Crystal; Space group; System; Method; Remark; Result
AlInAs2 (112) [zincblende (110)] deposited on NiO (100); -; -; ML-r2SCAN+rVV10; this method failed a lab check; work of separation W_sep 0.8 J/m²
Ba4Ti3O10; C2/c, monoclinic; -; ML-HSE06; -; predicted band-gap energy 4.3 eV
melt-quenched amorphous 70.9Ta2O5–18.8HfO2–10.3ZrO2 (mol%); -; -; ML-r2SCAN+rVV10; a learned potential made the glass; energy of formation ΔEf -3.1 eV atom⁻¹
Ti3Nb2VZn6; Pnma; -; ML-r²SCAN; -; B0 128 GPa
Au (001) on top of TiO2-terminated SrTiO3 (001) (cubic perovskite structure); -; -; ML-r2SCAN+rVV10; this method failed a lab check; work of separation W_sep 0.9 J/m²
Sr10(PO4)6Se (01-11) surface; P-3, trigonal; from the bulk band edges; ML-HSE06; -; valence band maximum below the vacuum level 5.0 eV
amorphous In51Zn41Ti8 oxide; -; -; ML-r²SCAN; a learned potential made the glass; static relative permittivity 16
zinc metagermanate; R3c, rhombohedral; In_{Ge}; ML-r2SCAN with HSE06 band edges; further charges may be stable; E(0/-1) - E_VBM 0.7 eV